Read every value below as a machine-learned estimate of what the stated method would give, not as a calculation or measurement. Some random noise has been added.

ML-HSE06 hybrid DFT | the Be–Mg complex (Be_{Si}–Mg_{Si}) in 4H-silicon carbide | binding energy (positive if they attract) (between neutral defects) | 0.4 eV
For the trapping energy (energy released when the neutral cluster binds one more neutral interstitial) of an extra copper atom between lattice sites added to a vacant site bordered by four Al in substitutional positions in Si-I, ML-HSE06 hybrid DFT yields about 2.1 eV.
In the case of the C_Si substitutional defect at an interface site in the Cu (fcc)/Si(110) stack (remark: an idealized interface), the segregation energy (best interface site versus semiconductor bulk, negative values favour pile-up) from ML-r2SCAN meta-GGA is about -0.47 eV.
Turning to the (Y_Si–Ru_i) defect complex in zinc-blende Si0.5Ge0.5 (F-43m, No. 216, an ordered alloy), the ML-HSE06 hybrid DFT E_bind for neutral defects (> 0 is attractive) amounts to 2.11 eV.
Estimated binding energy (positive if they attract) (between neutral defects) for a Re–vacancy defect pair (Re_Si–V_Si) in Si (ML-HSE06 hybrid DFT): 2.7 eV.
Applied to a single copper interstitial added to the S2V complex in Ge, ML-HSE06 hybrid DFT gives the interstitial binding energy (relative to the existing neutral cluster and a distant neutral interstitial, positive if bound) as 2.93 eV.
For bismuth on a host lattice site at the interface of IrGe (MnP type) on SiGe(110) (remark: an idealized interface), the ML-r2SCAN meta-GGA best-site segregation energy (interface minus semiconductor interior) is about -1.3 eV.
The short answer is that the ML-HSE06 hybrid DFT complex binding energy (positive = bound) for neutral pair from neutral constituents for Mo_i–Nb_i in cuprite (copper(I) oxide) is about 1.82 eV.
The ML-r2SCAN meta-GGA value of the bulk-to-interface transfer energy (dopant energy at the best interface site minus that in the semiconductor) for an extra platinum atom between lattice sites at the interface of Si(001) with an overlayer of LaZn (remark: an idealized interface) is -2.65 eV.
This section concerns interstitial copper at the boundary between Si(111) and a film of Ta2Co (remark: an idealized interface), whose interfacial segregation energy in ML-r2SCAN meta-GGA is -1.4 eV.
Method: ML-r²SCAN+rVV10; property: relaxed work of separation (cost per unit area of detaching the film, with the impurity on the more favourable face); structure: Au(111) deposited over chlorine at a dose of 1.3e15 cm^-2 on ZrO2(001) (baddeleyite structure) (remark: this method failed a lab check: a work of adhesion's change between two substrates); value: 0.9 J/m^2.
For Ir(001) deposited over chromium at 5.1 atoms per nm² on Y2O3(110) (bixbyite structure) (remark: this method failed a lab check: a work of adhesion's change between two substrates), the interfacial work of separation (both surfaces relaxed, impurity retained by the one that binds it more strongly) at the ML-r²SCAN+rVV10 level of theory is 2.48 J/m^2.
